{"formula": "Ba2HgF6", "sg": "P-3m1", "xc": "ML-r²SCAN0", "remark": "without LO-TO splitting", "maximum zone-center phonon frequency (no LO-TO splitting) [1/cm]": 408}
{"formula": "La3AgSnS7", "sg": "P63", "case": "neutral Sn vacancy defect (v_Sn), Sn-rich", "xc": "ML-DFT-r2SCAN", "ΔEf [eV]": 3.9}
{"formula": "K2Na3In4I9", "sg": "I4/mmm", "xc": "ML-r²SCAN+rVV10", "incompressibility [GPa]": 16}
{"formula": "Ba2Na2LaYO6", "sg": "P-1", "xc": "ML-DFT-HSE06", "estimated band gap Eg [eV]": 4.7}
{"formula": "amorphous In45Zn25Ge20Sn10 oxide", "xc": "ML-r²SCAN+rVV10", "remark": "a learned potential made the glass", "formation energy per atom [eV/atom]": -1.7}
{"formula": "monolayer PtSe2/TaC(100)", "xc": "ML-r²SCAN+rVV10", "rigid work of separation [J/m2]": 1.1}
{"formula": "ScP", "sg": "Pbam", "xc": "ML-DFT-r2SCAN", "remark": "without LO-TO splitting", "maximum zone-center phonon frequency (no LO-TO splitting) [1/cm]": 343}
{"formula": "NiCu4Zn", "sg": "C2/m", "case": "(0 0 1) face", "xc": "ML-DFT-r2SCAN", "E_surf [J/m2]": 1.6}